Properties predicted by machine learning for possibly hypothetical materials:

We ran ML-r²SCAN+rVV10 shifted to the HSE06 gap on FeYSiO<sub>5</sub> in C2/c and found that its n<sub>c</sub>(589 nm) is 2.02.

When tetragonal Mo<sub>5</sub>Si<sub>3</sub> (110)/tetragonal HfO<sub>2</sub> (101) is calculated with ML-r²SCAN+rVV10, the shortest interatomic distance across the interface is 2.00 Å.

We ran ML-r2SCAN on Co<sub>5</sub>Ga<sub>4</sub>Hf in P4/mmm and found that its Im ε<sub>inter</sub> at ħω = 0.5 eV is 40.3.

We ran ML-r2SCAN on Al<sub>7</sub>Ag<sub>5</sub>Mg in Imm2 and found that its Im ε<sub>inter</sub> at ħω = 0.5 eV is 124.

We ran ML-r²SCAN and HSE06 on Y2WO6 in I-42m and found that its single-crystal elastic constant C12 is 101 GPa.

We ran ML-r2SCAN on Al<sub>7</sub>Ir<sub>2</sub>La in I4/mmm and found that its longitudinal sound velocity is 5.54 km/s.

We ran ML-r2SCAN on AlPt<sub>2</sub>Ca in P6<sub>3</sub>/mmc and found that its universal anisotropy index A^U is 0.271.

When TaHfW2 in P4/mmm is calculated with ML-r2SCAN, the T<sub>D</sub> is 243 K.